These calculated values have been blurred a little, so none is exact.

In approximate DFT-r2SCAN, the 3D migration energy E_m (upper bound) associated with migration of the C interstitial in hcp Ti is 1.97 eV.
The value we adopt for the approximate DFT-r2SCAN binding energy ((Te_As–V_In)× formed from Te_As• + V_In′, energy cost of separating the pair) of the In vacancy complexed with Te on the As site (V_In–Te_As) in CuAu-I ordered InGaAs₂ (long-range-ordered alloy) (remark: v_In can rearrange into a lower defect) is 1.04 eV.
Turning to Si on In's site next to Si on In's site in bixbyite In2O3 (Ia-3), the approximate DFT-HSE06 binding energy ((Si_In–Si_In)•• formed from Si_In• + Si_In•, energy cost of separating the pair) amounts to about 0.50 eV.
Going by approximate r2SCAN+rVV10 with HSE06 band edges, the E_c(antimonene) - E_c(SnS) for monolayer antimonene stacked on monolayer SnS should be about -0.51 eV.
As for the boron dopant replacing silicon at site 2 of atomic plane 4 (coordinated by 4 Si) at the interface between silicon and amorphous Ti₀.₅₀Si₀.₅₀, sample 22, the impurity segregation energy from the bulk with approximate HSE06 (VASP, unrelaxed) comes out at -0.22 eV.
We consider a (112̄2) ruthenium grain boundary with sulfur in interstice 2 and the host atom removed from the spacious site, for which the approximate LDA (VASP, on a learned potential's structure) segregation energy normalized by the number of defects is -1.4 eV.
Approximate r2SCAN+rVV10 with HSE06 band edges predicts the E_v(PdS₂) - E_v(WTeS) for monolayer WTeS stacked on monolayer PdS₂ (remark: this method failed a lab check: barrier for holes) to be 0.27 eV.
We report the approximate DFT-HSE06 binding energy (neutral pair from neutral constituents, energy cost of separating the pair) for the O interstitial complexed with Mg on the Si site (Oᵢ–Mg_Si) in beta-Si₃N₄ (remark: Mg_Si–O_i(0) can rearrange into a lower defect; Mg_Si–O_i can rearrange into a lower defect) as about 0.7 eV.
For C for Ge in the film (site 17, with 5 Ti, 1 Ge and 3 Si as neighbours) at a contact of amorphous Ti0.50(Si,Ge)0.50 on Si0.5Ge0.5, wide sample 3, approximate r2SCAN (VASP, relaxed, force limit: 0.01) gives the ΔΦ_Bn as 0.0 eV.
The approximate r2SCAN+rVV10 value of the work of separation without relaxation for TaC(100)/single-layer α-In₂Se₃ (tetrahedral In down) is 0.2 J/m^2.
The approximate DFT-HSE06 data give the E_mig for 3D diffusion for migration of the Zr interstitial in rock-salt MgO (+2 charge state, unpaired electrons: 2) (remark: In r2SCAN a form with the displaced host atom further from the guest, or the host further rearranged, lies up to 0.6 eV below the lowest compact form; If the spin changes on the way, to 0 unpaired electrons, the barrier in r2SCAN could be as low as 0.55 eV; If the spin changes on the way, to 0 unpaired electrons, the barrier in HSE06 could be as low as 0.45 eV) as 1.50 eV.
For reference, the approximate HSE06+SOC E_v(CdSe) - E_v(Zn₀.₈₇₅Mg₀.₁₂₅Te) for CdSe/Zn0.875Mg0.125Te on CdSe(001) is -0.54 eV.
This section concerns O-terminated diamond(110) covered by TiAl (remark: this method failed its lab check), whose barrier height Φ_Bn in approximate r2SCAN with HSE06 band edges is about 2.9 eV.
